{"compound": "bcc vanadium", "system": "single silicon impurity atom", "method": "ML-r2SCAN meta-GGA", "dissolution energy from the elemental solute [eV]": -1.56}